Estimated by a model fitted to DFT

formula & case & theory & result \\
\hline
α-GaN & one Mg atom in place of a host Ga atom and the V_N defect side by side & ML-HSE06 & energy released by the reaction Mg_Ga(-1) + v_N(+1) → Mg_Ga–v_N(0) 0.95 eV \\
α-quartz SiO2 & F at a site normally held by O with O at an interstitial site as its nearest neighbour & ML-HSE06 & binding energy when E_F lies at mid-gap 4.59 eV \\